Estimated by a model fitted to DFT

compound, method, remark, result
tetragonal Ba2Nb5O9(001)/cubic ZnAl2O4(100), surrogate r²SCAN+rVV10, this method failed a lab check: work of separation, interface separation energy 2.2 J/m2
I4/mmm SrGa4(112) on Fm-3m Ni(110), surrogate r²SCAN+rVV10, -, interface separation energy 3.2 J/m2
Hf(0001)/Sr-terminated cubic perovskite-type SrMoO3(001), surrogate r²SCAN+rVV10, "this method has passed no lab check, and failed one on pairs that react", work of interfacial separation per unit area 1.77 J/m2
hcp Tl(10-10)/scheelite-type SrZnF4(001), surrogate r²SCAN+rVV10, this method failed a lab check: work of separation, interface separation energy 0.33 J/m2
orthorhombic TiSi(110)/tetragonal TiGa3(101), surrogate r²SCAN+rVV10, -, interface separation energy 2.87 J/m2
K(110) on Nb2O5(110) (B-type pentoxide structure), surrogate r²SCAN+rVV10, this method failed a lab check: a work of adhesion's change between two substrates, work of interfacial separation per unit area 1.35 J/m2
cubic ThN(100)/tetragonal BiOI(001), surrogate r²SCAN+rVV10, this method failed a lab check: work of separation, interface separation energy 0.99 J/m2
cubic Ir(111)/cubic MgAu(111), surrogate r²SCAN+rVV10, -, interface separation energy 3.07 J/m2
rock-salt TbTe(100)/cubic GaP(100), surrogate r²SCAN+rVV10, this method failed a lab check: work of separation, interface separation energy 1.11 J/m2
Pm-3m Cu3Au(100) on P21 HfZrO4(001) [ferroelectric hafnia (100)], surrogate r²SCAN+rVV10, this method failed a lab check: work of separation, interface separation energy 1.31 J/m2
cubic TiW(111) [bcc (111)]/tetragonal MgH2(101), surrogate r²SCAN+rVV10, this method failed a lab check: work of separation, interface separation energy 2.21 J/m2
Fd-3m TiW(100) [bcc (100)] on P4/nmm PrOCl(001), surrogate r²SCAN+rVV10, this method failed a lab check: work of separation, interface separation energy 0.71 J/m2